crystal & symmetry & system & theory & remark & result \\
\hline
Ir3Ge7(110) contact to rhombohedral BaTiO3(11-20) & - & - & ML-r2SCAN+rVV10 with HSE06 band edges & this method failed a lab check & electron injection barrier 0.25 eV \\
CrBiO5 & C2 & - & ML-DFT-r2SCAN & - & average electron effective mass 2.27 m₀ \\
Rb2Pd2Fe & R-3m & (0001) surface & ML-RPBE & - & RPBE-calculated adsorption energy E_ads for OH -0.85 eV \\
non-crystalline Fe67Co21Ta6Mo6 (at.%) & - & - & ML-DFT-r2SCAN & a learned potential made the glass; the modulus is about 15% above a fully relaxed glass's & elastic modulus 156 GPa \\
Ag(001) on LiGaO2(010) (β-NaFeO2 structure) & - & - & ML-r2SCAN+rVV10 with HSE06 band edges & - & electron injection barrier 1.82 eV \\
cubic lithium orthothiophosphate (Li3PS4) & P-43n & Li diffusion via vacancies, ion charge: 1, path: the easiest & ML-r2SCAN on a learned potential's paths & - & migration barrier 0.40 eV \\
monoclinic AgSe3SrY & P21/m & - & ML-DFT-r2SCAN & - & total (electronic + ionic) dielectric constant 14.5 \\
AgMg(110)/B-ended aluminium diboride-structured HfB2(0001) & - & - & ML-r2SCAN+rVV10 & this method failed a lab check & work of separation W_sep 3.30 J/m² \\